ML-r2SCAN+rVV10 predicts that CuSe2(101) on trigonal SiO2(10-10) (remark: this method failed a lab check) has a work of separation of 1.13 J/m².
ML-r2SCAN+rVV10 gives CuGaS2(110) on SiS2(110) (remark: this method failed a lab check) a work of separation of 0.20 J/m².
ML-r2SCAN+rVV10 predicts that SrHfO3(101) on GaGeTe(0001) (remark: this method failed a lab check) has a work of separation of 0.40 J/m².
ML-r2SCAN+rVV10 gives Pbam PbZrO3(001) on P63/mmc WSe2(0001) (remark: this method failed a lab check) a work of separation of 0.46 J/m².
ML-r2SCAN+rVV10 gives P63/mmc AlTi4N3(0001) on P63/mmc Hf(0001) (remark: this method failed a lab check) a work of separation of 4.57 J/m².
ML-r2SCAN+rVV10 predicts that AgAlTe2(101) on trigonal SiO2(10-11), coincidence cell 2 (remark: this method failed a lab check) has a work of separation of 1.70 J/m².
ML-r2SCAN+rVV10 gives MoSi2(001) on Co2Si(101) (remark: this method failed a lab check) a work of separation of 4.77 J/m².
ML-r2SCAN+rVV10 predicts that P-3m1 PtS2(0001) on Pnnm In4Se3(010) (remark: this method failed a lab check) has a work of separation of 0.22 J/m².
ML-r2SCAN+rVV10 predicts that FeCo(110) on hexagonal MoTe2(0001) (remark: this method failed a lab check) has a work of separation of 1.21 J/m².
ML-r2SCAN+rVV10 gives Na(110) on CaMoO4(112) (remark: this method failed a lab check) a work of separation of 0.79 J/m².
ML-r2SCAN+rVV10 predicts that Mo3Al2C(100) on SnTe(100) (remark: this method failed a lab check) has a work of separation of 2.04 J/m².
ML-r2SCAN+rVV10 predicts that Fe(110) on MgI2(0001) (remark: this method failed a lab check) has a work of separation of 0.43 J/m².